Estimates for ideal, clean interfaces

Q: What does ML-estimated r2SCAN+rVV10 give for Pmmn Cu3Sn(100) on Pnnm FeP2(010) (remark: this method failed a lab check: work of separation)?
A: The ideal work of separation is 2.36 J/m2.

Q: What does ML-estimated r2SCAN+rVV10 give for Pm-3n V3Sb(100) on Pnma LaBO3(101) (remark: this method failed a lab check: work of separation)?
A: The ideal work of separation is 1.51 J/m2.

Q: What does ML-estimated r2SCAN+rVV10 give for rhombohedral RbPrSe2(10-14) covered by bcc W(110) (remark: this method failed a lab check: work of separation)?
A: The ideal work of separation is 1.39 J/m2.

Task: estimate the ML-estimated r2SCAN+rVV10 result for orthorhombic SrSn(010) covered by fluorite-type PrH2(111).
Answer: ideal work of separation 0.66 J/m2

Q: What does ML-estimated r2SCAN+rVV10 give for cubic InP(110) covered by cubic Mo3Ge(110) (remark: this method failed a lab check: work of separation)?
A: The ideal work of separation is 3.29 J/m2.

Task: estimate the ML-estimated r2SCAN+rVV10 result for monoclinic PbTi3O7(001) covered by rhombohedral La2GeI2(0001).
Answer: ideal work of separation 0.27 J/m2

Q: What does ML-estimated r2SCAN+rVV10 give for bcc W(110) covered by cubic CoGa(111)?
A: The ideal work of separation is 4.95 J/m2.

Task: estimate the ML-estimated r2SCAN+rVV10 result for NaTl-type LiGa(110) covered by hexagonal NiAs(10-11).
Answer: ideal work of separation 1.88 J/m2

Q: What does ML-estimated r2SCAN+rVV10 give for tetragonal CuAu(001) covered by ZrSi2-type HfGe2(021)?
A: The ideal work of separation is 2.85 J/m2.

Task: estimate the ML-estimated r2SCAN+rVV10 result for cubic CoSi(111) covered by cubic LaMg2(111).
Answer: ideal work of separation 3.74 J/m2

Q: What does ML-estimated r2SCAN+rVV10 give for cubic HfN(100) covered by orthorhombic AuSn4(010)?
A: The ideal work of separation is 1.63 J/m2.

Task: estimate the ML-estimated r2SCAN+rVV10 result for Cmc21 MoP2(010) on Fddd InOF(100) (remark: this method failed a lab check: work of separation).
Answer: ideal work of separation 1.39 J/m2